Estimates, from a fitted model

For each compound: ML-estimated enthalpy of formation [eV/at.]; ML-estimated Debye temperature Θ_D [K]
MnF4 (manganese tetrafluoride): -2.33, 310
Zn0.23Co0.77O: -1.38, 470
La2N1.283O1.283: -2.59, 320
Cu0.92Fe0.0414Co2.0286S4: -0.50, 360
VSb (vanadium antimonide): -0.22, 300
GaIn4: -0.04, 130
AlCu2: -0.21, 380
Lu2Fe14Ge: -0.13, 360
Ge4Sb6Te13: -0.17, 180
NbAl0.58Cu1.42: -0.22, 360
ZnCrO2: -1.91, 470
CoSiRh: -0.60, 410
CaZnGa4O8: -2.38, 400
YbOs2: -0.23, 230
ZnIrF6: -1.97, 240
Rb9MnB5H26: -0.33, 230